ML estimates for real and hypothetical materials.

ML-r²SCAN+rVV10 with HSE06 band edges run on monolayer MoSi₂N₄ supported on Mo (110) (remark: this method failed a lab check) finished: electron barrier = -0.05 eV